Surrogate-model predictions for possibly hypothetical materials.

Crystal  Symmetry  Functional  Remark  Result
a-In52Ge34Si14 (at.%)  -  ML-r²SCAN  a learned potential made the glass  static dielectric constant 25.8
CuGd3GeS7  P-1, No. 2  ML-r²SCAN  -  bulk modulus 65 GPa
a-Al6Se94 (at.%)  -  ML-r2SCAN with HSE06's shift  a learned potential made the glass; this method failed a lab check  predicted Tauc gap 1.42 eV
In3ZnAsS4  P1, No. 1  ML-r²SCAN  -  hole mass 0.79 m_e
HgAg2SiTeSe3  Cm, No. 8  ML-r2SCAN and r2SCAN+rVV10  -  electronic permittivity 9.3
a-P2O5–Nb2O5–HfO2 (66 mol% P2O5, 22.6 mol% Nb2O5, 11.3 mol% HfO2)  -  ML-r2SCAN+rVV10  a learned potential made the glass  Young's modulus 60 GPa
a-Si0.57Al0.39Sr0.04O1.22N0.36  -  ML-r²SCAN  a learned potential made the glass  predicted gap with tail states 3.68 eV
LiGaO2 (100) (β-NaFeO2 structure)–Sn (100) interface  -  ML-r2SCAN+rVV10 with HSE06 band edges  -  electron barrier 1.62 eV
La4IrSe3  Cmmm  ML-r2SCAN+rVV10  -  predicted band gap 0.00 eV
Cu3Pd2Sr  R-3, No. 148  ML-r²SCAN  -  bulk modulus 102 GPa
a-La39Ag9Se52 (at.%)  -  ML-r2SCAN+rVV10  a learned potential made the glass  formation energy -1.74 eV/atom
Al6PdSr  P4/mmm, No. 123  ML-r²SCAN  -  predicted band gap 0.00 eV